Surrogate-model predictions

surrogate DFT (r2SCAN) run on ZrN (Fm-3m), Zr-vacancy-assisted migration of Zr-site Ge, rock-salt finished: migration barrier = 3.19 eV
ML-estimated DFT (r2SCAN) run on CaF2 (Fm-3m), diffusion of interstitial Co, fluorite-type, q=+3 finished: migration barrier = 2.51 eV